# Approximate values from a learned model for real and hypothetical materials

1. Pnma Sb2S3(100) on P3221 SiO2(10-10): ML-r2SCAN+rVV10 with HSE06 band edges E$_v$(Sb$_2$S$_3$) - E$_v$(SiO$_2$) 3.3 eV
2. cubic OsSi(110)/tetragonal BaAu$_2$O$_4$(112) junction: ML-r2SCAN+rVV10 with HSE06 band edges E$_v$(OsSi) - E$_v$(BaAu$_2$O$_4$) 1.8 eV
3. tetragonal Cu$_2$ZnSnSe$_4$(100)/cubic MgAl$_2$O$_4$(100) junction: ML-r2SCAN+rVV10 with HSE06 band edges E$_v$(Cu$_2$ZnSnSe$_4$) - E$_v$(MgAl$_2$O$_4$) 3.9 eV
4. cubic Li$_2$S(110)/cubic SnTe(110) junction: ML-r2SCAN+rVV10 with HSE06 band edges E$_v$(Li$_2$S) - E$_v$(SnTe) -2.3 eV
5. P63mc InN(11-20) on C2/c Ba2ZnO3(001): ML-r2SCAN+rVV10 with HSE06 band edges E$_v$(InN) - E$_v$(Ba$_2$ZnO$_3$) 1.0 eV
6. zircon-type ZrSiO$_4$(110)/tetragonal CuGaS$_2$(110) junction, coincidence cell 2: ML-r2SCAN+rVV10 with HSE06 band edges E$_v$(ZrSiO$_4$) - E$_v$(CuGaS$_2$) -3.6 eV
7. tetragonal ZnSnP$_2$(110)/LiZnAs(110) (F$\bar{4}$3m) junction: ML-r2SCAN+rVV10 with HSE06 band edges E$_v$(ZnSnP$_2$) - E$_v$(LiZnAs) -0.6 eV
8. layered hexagonal MgMoN$_2$(10$\bar{1}$0)/SiC(110) (F$\bar{4}$3m) junction: ML-r2SCAN+rVV10 with HSE06 band edges E$_v$(MgMoN$_2$) - E$_v$(SiC) 1.9 eV
9. Fm-3m Na2Se(111) on F-43m ScPtSb(110): ML-r2SCAN+rVV10 with HSE06 band edges E$_v$(Na$_2$Se) - E$_v$(ScPtSb) -2.7 eV
10. cubic BeSe(110)/rhombohedral KYS$_2$(0001) junction: ML-r2SCAN+rVV10 with HSE06 band edges E$_v$(BeSe) - E$_v$(KYS$_2$) -2.6 eV
11. F-43m GaAs(110) on P42/mnm MnO2(110): ML-r2SCAN+rVV10 with HSE06 band edges E$_v$(GaAs) - E$_v$(MnO$_2$) 1.1 eV
12. P-31m PbSb2O6(10-11) on Cmcm Ta3N5(001), fit 3: ML-r2SCAN+rVV10 with HSE06 band edges E$_v$(PbSb$_2$O$_6$) - E$_v$(Ta$_3$N$_5$) -1.0 eV
13. I41/amd LuPO4(110) on F-43m CdSe(110): ML-r2SCAN+rVV10 with HSE06 band edges E$_v$(LuPO$_4$) - E$_v$(CdSe) -2.9 eV
14. cubic MgSe(100)/Nb$_2$Se$_5$(001) (C2/c) junction: ML-r2SCAN+rVV10 with HSE06 band edges E$_v$(MgSe) - E$_v$(Nb$_2$Se$_5$) 0.0 eV
15. orthorhombic YF$_3$(010)/cubic BaO(100) junction: ML-r2SCAN+rVV10 with HSE06 band edges E$_v$(YF$_3$) - E$_v$(BaO) -5.9 eV
16. cubic Mg$_3$P$_2$(100)/tetragonal AgInS$_2$(110) junction: ML-r2SCAN+rVV10 with HSE06 band edges E$_v$(Mg$_3$P$_2$) - E$_v$(AgInS$_2$) 0.2 eV
17. P4/nmm TmOI(001) on P-4m2 InGaAs2(100) [zincblende (110)]: ML-r2SCAN+rVV10 with HSE06 band edges (remark: 4f levels left out) E$_v$(TmOI) - E$_v$(InGaAs$_2$) -1.9 eV
18. R-3 MgPdF6(21-3-2) on Fm-3m CaF2(110): ML-r2SCAN+rVV10 with HSE06 band edges E$_v$(MgPdF$_6$) - E$_v$(CaF$_2$) -1.3 eV
19. trigonal Mg$_3$Sb$_2$(0001)/cubic Ge(100) junction: ML-r2SCAN+rVV10 with HSE06 band edges E$_v$(Mg$_3$Sb$_2$) - E$_v$(Ge) -0.3 eV
20. antifluorite K$_2$S(110)/hexagonal MoO$_2$(0001) junction, coincidence cell 2: ML-r2SCAN+rVV10 with HSE06 band edges E$_v$(K$_2$S) - E$_v$(MoO$_2$) 0.7 eV
21. chalcopyrite MgGeP$_2$(100)/tetragonal AlInAs$_2$(100) [zincblende (110)] junction: ML-r2SCAN+rVV10 with HSE06 band edges E$_v$(MgGeP$_2$) - E$_v$(AlInAs$_2$) -0.3 eV
22. P-43m Cu3TaSe4(100) on Pnma Sb2Se3(100): ML-r2SCAN+rVV10 with HSE06 band edges E$_v$(Cu$_3$TaSe$_4$) - E$_v$(Sb$_2$Se$_3$) 0.3 eV
23. F-43m InSb(100) on Pnma Sr3SiO(001), fit 2: ML-r2SCAN+rVV10 with HSE06 band edges E$_v$(InSb) - E$_v$(Sr$_3$SiO) -0.3 eV
24. Pnnm FeP2(010) on Cc Ag2SnSe3(010): ML-r2SCAN+rVV10 with HSE06 band edges E$_v$(FeP$_2$) - E$_v$(Ag$_2$SnSe$_3$) -0.7 eV